ML estimates for possibly hypothetical materials.

InAlP (62.5% In)/ZnSSe (87.5% Se), strained to InP (001)
functional: ML-HSE06 + SOC
remark: this method failed a lab check
conduction band offset (ZnS0.125Se0.875 relative to In0.625Al0.375P): -0.2 eV

In0.5Ga0.5As0.8125P0.1875/InAlAs (68.75% In), strained to GaAs0.125Sb0.875 (001)
functional: ML-HSE06 + SOC
remark: this method failed a lab check
conduction band offset (In0.6875Al0.3125As relative to In0.5Ga0.5As0.8125P0.1875): 0.2 eV

InSb/Hg0.125Zn0.125Mg0.75Te, strained to GaSb (110)
functional: ML-HSE06 + SOC
remark: this method failed a lab check
conduction band offset (Hg0.125Zn0.125Mg0.75Te relative to InSb): 0.7 eV

CdSSe (18.75% Se)/InAsP (87.5% P), strained to GaAs (001)
functional: ML-HSE06 + SOC
remark: this method failed a lab check
conduction band offset (InAs0.125P0.875 relative to CdS0.8125Se0.1875): 0.3 eV

InP/HgCdS (12.5% Hg), strained to GaAs0.625Sb0.375 (001)
functional: ML-HSE06 + SOC
remark: this method failed a lab check
conduction band offset (Hg0.125Cd0.875S relative to InP): -0.4 eV

AlGaP (31.25% Al)/AlAsSb (43.75% Sb), strained to GaAs (001)
functional: ML-HSE06 + SOC
remark: this method failed a lab check
conduction band offset (AlAs0.5625Sb0.4375 relative to Al0.3125Ga0.6875P): 0.1 eV

AlGaSb (12.5% Al)/Al0.8125Ga0.1875As0.3125Sb0.6875, strained to GaSb (001)
functional: ML-HSE06 + SOC
remark: this method failed a lab check
conduction band offset (Al0.8125Ga0.1875As0.3125Sb0.6875 relative to Al0.125Ga0.875Sb): 0.2 eV

In0.6875Al0.1875Ga0.125As/Zn0.5625Cd0.3125Mg0.125Se, strained to ZnSe (001)
functional: ML-HSE06 + SOC
remark: this method failed a lab check
conduction band offset (Zn0.5625Cd0.3125Mg0.125Se relative to In0.6875Al0.1875Ga0.125As): 0.2 eV

CdMgSe (43.75% Cd)/InAs, strained to InP (001)
functional: ML-HSE06 + SOC
remark: this method failed a lab check
conduction band offset (InAs relative to Cd0.4375Mg0.5625Se): -0.7 eV

In0.8125Ga0.1875As/Cd0.3125Mg0.6875Se on In0.25Al0.75Sb(001)
functional: ML-HSE06 + SOC
remark: this method failed a lab check
conduction band offset (Cd0.3125Mg0.6875Se relative to In0.8125Ga0.1875As): 1.0 eV

InGaAs (25% In)/AlAsP (62.5% P), strained to GaAs0.375Sb0.625 (110)
functional: ML-HSE06 + SOC
remark: this method failed a lab check
conduction band offset (AlAs0.375P0.625 relative to In0.25Ga0.75As): 0.5 eV

InGaAs (50% In)/AlP, strained to In0.55Ga0.45As (001)
functional: ML-HSE06 + SOC
remark: this method failed a lab check
conduction band offset (AlP relative to In0.5Ga0.5As): 0.2 eV